Predictions of a model fitted to DFT for materials that may not exist:

InAs0.4375P0.5625/InP on InAs(001) | ML-HSE06 + SOC (remark: this method failed a lab check) | Ev(InAs₀.₄₃₇₅P₀.₅₆₂₅) - Ev(InP): 0.11 eV
AlₓGa₁₋ₓAs (x = 0.0625)/InAs heterojunction, (001) orientation, at the in-plane lattice constant of GaAs | ML-HSE06 + SOC (remark: this method failed a lab check) | Ev(Al₀.₀₆₂₅Ga₀.₉₃₇₅As) - Ev(InAs): -0.38 eV
Si₁₋ₓGeₓ (x = 0.75)/Si₁₋ₓGeₓ (x = 0.34375) heterojunction, (001) orientation, at the in-plane lattice constant of Si | ML-HSE06 + SOC (remark: this method failed a lab check) | Ev(Si₀.₂₅Ge₀.₇₅) - Ev(Si₀.₆₅₆₂₅Ge₀.₃₄₃₇₅): 0.43 eV
Si/AlₓGa₁₋ₓAs (x = 0.4375) heterojunction, (001) orientation, at the in-plane lattice constant of GaAs | ML-HSE06 + SOC (remark: this method failed a lab check) | Ev(Si) - Ev(Al₀.₄₃₇₅Ga₀.₅₆₂₅As): 0.13 eV
Si₁₋ₓGeₓ (x = 0.96875)/InₓAl₁₋ₓAs (x = 0.125) heterojunction, (001) orientation, at the in-plane lattice constant of Si₀.₇₅Ge₀.₂₅ | ML-HSE06 + SOC (remark: this method failed a lab check) | Ev(Si₀.₀₃₁₂₅Ge₀.₉₆₈₇₅) - Ev(In₀.₁₂₅Al₀.₈₇₅As): 1.04 eV
In₀.₀₆₂₅Al₀.₁₂₅Ga₀.₈₁₂₅N/AlₓGa₁₋ₓN (x = 0.625) heterojunction, (0001) orientation, at the in-plane lattice constant of AlN | ML-HSE06 + SOC (remark: this method failed a lab check) | Ev(In₀.₀₆₂₅Al₀.₁₂₅Ga₀.₈₁₂₅N) - Ev(Al₀.₆₂₅Ga₀.₃₇₅N): 0.60 eV
Si/Si0.71875Ge0.28125 on Si0.5Ge0.5(001) | ML-HSE06 + SOC (remark: this method failed a lab check) | Ev(Si) - Ev(Si₀.₇₁₈₇₅Ge₀.₂₈₁₂₅): -0.13 eV
In₀.₂₅Ga₀.₇₅As₀.₀₆₂₅Sb₀.₉₃₇₅/In₀.₆₂₅Ga₀.₃₇₅As₀.₄₃₇₅Sb₀.₅₆₂₅ heterojunction, (110) orientation, at the in-plane lattice constant of InP | ML-HSE06 + SOC (remark: this method failed a lab check) | Ev(In₀.₂₅Ga₀.₇₅As₀.₀₆₂₅Sb₀.₉₃₇₅) - Ev(In₀.₆₂₅Ga₀.₃₇₅As₀.₄₃₇₅Sb₀.₅₆₂₅): 0.23 eV